Neural-network predictions for real and hypothetical materials (not simulated directly).

ML-r2SCAN+rVV10 run on Ag3AsS4 (110) in P-43n, from the bulk band edges finished: VBM depth below vacuum = 5.73 eV
ML-hybrid DFT (HSE06) run on BiNOF6 (001) in P-1, from the bulk band edges finished: VBM depth below vacuum = 10.68 eV
ML-hybrid DFT (HSE06) run on MgVF5 (001) in P21/c, from the bulk band edges finished: VBM depth below vacuum = 8.25 eV
ML-hybrid DFT (HSE06) run on Ba4In6O13 (100) in Iba2, from the bulk band edges finished: VBM depth below vacuum = 5.89 eV
ML-r2SCAN+rVV10 run on SbBTe3 in Pnma, (101) surface, from the bulk band edges finished: VBM depth below vacuum = 4.79 eV
ML-r2SCAN+U run on AgCoSeO4 in P-1, (100) surface, from the bulk band edges finished: VBM depth below vacuum = 6.27 eV
ML-DFT (r2SCAN) run on Li3Ba2TaN4 (30-1) in C2/c, from the bulk band edges finished: VBM depth below vacuum = 2.41 eV
ML-hybrid DFT (HSE06) run on Mg3PON3 (210) in Pmn21, from the bulk band edges finished: VBM depth below vacuum = 5.18 eV
ML-hybrid DFT (HSE06) run on C17H15NO3 (001) in P-1, from the bulk band edges finished: VBM depth below vacuum = 5.70 eV
ML-DFT (r2SCAN) run on Rb2K3IrO6 (111) in C2/m, from the bulk band edges finished: VBM depth below vacuum = 2.86 eV
ML-hybrid DFT (HSE06) run on RbTbSe2 (10-14) in R-3m, from the bulk band edges (remark: 4f levels left out) finished: VBM depth below vacuum = 5.01 eV
ML-hybrid DFT (HSE06) run on Rb4CuSi2O7 in P-1, (10-1) surface, from the bulk band edges finished: VBM depth below vacuum = 4.33 eV
ML-DFT (r2SCAN) run on SnRuF6 in P-1, (010) surface, from the bulk band edges finished: VBM depth below vacuum = 6.40 eV
ML-DFT (r2SCAN) run on MgBr2 (001) in Pbcn, from the bulk band edges finished: VBM depth below vacuum = 7.68 eV
ML-hybrid DFT (HSE06) run on SrMoO4 in P2/c, (011) surface, from the bulk band edges finished: VBM depth below vacuum = 7.14 eV
ML-hybrid DFT (HSE06) run on MnTi2O4·2H2O (100) in C2/c, from the bulk band edges finished: VBM depth below vacuum = 4.80 eV
ML-r2SCAN+rVV10 run on RbSeGeN (011) in Pnma, from the bulk band edges finished: VBM depth below vacuum = 4.07 eV
ML-r2SCAN+rVV10 run on Ca2MgAs2 in Cmc21, (010) surface, from the bulk band edges finished: VBM depth below vacuum = 3.49 eV
ML-hybrid DFT (HSE06) run on Sr2YBTe5 in Cmc21, (010) surface, from the bulk band edges finished: VBM depth below vacuum = 5.75 eV
ML-DFT (r2SCAN) run on Si3B3O9N (01-12) in R32, from the bulk band edges finished: VBM depth below vacuum = 8.12 eV
ML-hybrid DFT (HSE06) run on Sr2TiF7 (010) in P21/c, from the bulk band edges finished: VBM depth below vacuum = 5.67 eV
ML-DFT (r2SCAN) run on Cs4Tc6Se13 (100) in C2/c, from the bulk band edges finished: VBM depth below vacuum = 3.60 eV
ML-r2SCAN+U run on Mg30CoFeO32 (100) in P4/mmm, from the bulk band edges finished: VBM depth below vacuum = 3.48 eV
ML-hybrid DFT (HSE06) run on C13H12O4 (10-1) in P21, from the bulk band edges finished: VBM depth below vacuum = 6.03 eV
ML-DFT (r2SCAN) run on KGd5Y11BiIrO30 in P-1, (001) surface, from the bulk band edges finished: VBM depth below vacuum = 4.05 eV
ML-hybrid DFT (HSE06) run on gunningite (ZnSO4·H2O), (021) facet, from the bulk band edges finished: VBM depth below vacuum = 9.20 eV
ML-DFT (r2SCAN) run on Ag2ZnSiS4 (101) in I-42m, from the bulk band edges finished: VBM depth below vacuum = 5.81 eV
ML-r2SCAN+U run on FeV2O6 (100) in P21/c, from the bulk band edges finished: VBM depth below vacuum = 7.09 eV
ML-hybrid DFT (HSE06) run on NaGdF4 (010) in P1, from the bulk band edges finished: VBM depth below vacuum = 9.51 eV
ML-r2SCAN+rVV10 run on NaHg2AlO4 (001) in I-42m, from the bulk band edges finished: VBM depth below vacuum = 5.54 eV
ML-r2SCAN+rVV10 run on BaLi2SiSe4 (101) in I-42m, from the bulk band edges finished: VBM depth below vacuum = 4.32 eV
ML-hybrid DFT (HSE06) run on Ca2Zn2As3 (010) in C2/m, from the bulk band edges finished: VBM depth below vacuum = 3.81 eV